Output of a DFT surrogate for possibly hypothetical materials (not simulated directly).

Within ML-r2SCAN+rVV10 and r2SCAN, cesium nonachlorodibismuthate (space group P-3m1) is found to have an electron Frohlich coupling of 3.8.

SrSm2Al2O7 (space group I4/mmm) was studied in ML-r²SCAN, where its electron Frohlich coupling equals 2.35.

ScYSe3 (space group P-4m2) was studied in ML-r2SCAN+rVV10 and r2SCAN, where its electron Frohlich coupling equals 1.30.

Within ML-r²SCAN, Sb6H6Pt3C5O22 (space group P1) is found to have an electron Frohlich coupling of 5.7.

Te2S (space group P21) was studied in ML-r2SCAN+rVV10 and r2SCAN, where its electron Frohlich coupling equals 0.40.

Li2SeO3 (space group P21/c) was studied in ML-r²SCAN, where its electron Frohlich coupling equals 3.8.

Within ML-r²SCAN, Ba2AuScO4 (space group P4/mmm) is found to have an electron Frohlich coupling of 3.07.

Within ML-r2SCAN+U+rVV10 and r2SCAN+U, LaNd3Zn2Ir2O12 (space group P21/c) is found to have an electron Frohlich coupling of 2.94.

Within ML-r²SCAN, BaAu2F8 (space group I422) is found to have an electron Frohlich coupling of 10.0.

NdOI (space group P4/nmm) was studied in ML-r²SCAN, where its electron Frohlich coupling equals 3.49.

Within ML-r²SCAN, Hg4Cd3F14 (space group P-62m) is found to have an electron Frohlich coupling of 2.81.

Within ML-r²SCAN, KBa(NH2)3 (space group P21/c) is found to have an electron Frohlich coupling of 3.49.

Sc2Si8O19 (space group P-4m2) was studied in ML-r²SCAN, where its electron Frohlich coupling equals 5.6.

NaB7PO2N7F2 (space group P-1) was studied in ML-r2SCAN+rVV10 and r2SCAN, where its electron Frohlich coupling equals 2.27.

Within ML-r2SCAN+rVV10 and r2SCAN, TlSmSe2 (space group R-3m) is found to have an electron Frohlich coupling of 2.23.

Within ML-r²SCAN, niobium oxide arsenate (space group C2/c) is found to have an electron Frohlich coupling of 2.42.

Within ML-r²SCAN, Zn4BiGaO7 (space group P63/mmc) is found to have an electron Frohlich coupling of 1.53.

Nb12MoO33 (space group C2) was studied in ML-r²SCAN, where its electron Frohlich coupling equals 2.51.

KNp3SbTeO5F9 (space group P-1) was studied in ML-r²SCAN, where its electron Frohlich coupling equals 11.5.

KLiV2O6 (space group C2/c) was studied in ML-r²SCAN, where its electron Frohlich coupling equals 7.8.

K3Li10CaAc3Sb8 (space group R3) was studied in ML-r2SCAN+rVV10 and r2SCAN, where its electron Frohlich coupling equals 1.11.

rubidium hydrogen selenate (space group P3m1) was studied in ML-r²SCAN, where its electron Frohlich coupling equals 3.9.

Within ML-r²SCAN, Cu3NbPo3S (space group R3m) is found to have an electron Frohlich coupling of 0.121.

Within ML-r²SCAN, ilmenite-type potassium metaantimonate is found to have an electron Frohlich coupling of 2.08.

ZnSrS2 (space group I-42d) was studied in ML-r²SCAN, where its electron Frohlich coupling equals 1.54.

arsenic dioxide (space group Pnma) was studied in ML-r2SCAN+rVV10 and r2SCAN, where its electron Frohlich coupling equals 2.98.

Cs5Si2BiMoO11 (space group Ima2) was studied in ML-r2SCAN+rVV10 and r2SCAN, where its electron Frohlich coupling equals 10.8.

HfSnO4 (space group C2/c) was studied in ML-r²SCAN, where its electron Frohlich coupling equals 1.75.

Within ML-r²SCAN, CdGa2Se2Te2 (space group P1) is found to have an electron Frohlich coupling of 0.373.

LiTi2Cu3Ag4O8 (space group Fdd2) was studied in ML-r²SCAN, where its electron Frohlich coupling equals 1.70.

Fe2B3SbO9 (space group C2/c) was studied in ML-r²SCAN, where its electron Frohlich coupling equals 7.8.

Within ML-r²SCAN, BiSnNbO6 (space group P-31c) is found to have an electron Frohlich coupling of 2.41.